According to ML-HSE06, triclinic La$_{12}$Sm$_{8}$C$_{45}$ (space group No. 1) (remark: 4f levels left out) has an estimated E$_{gap}$ of 0.19 eV.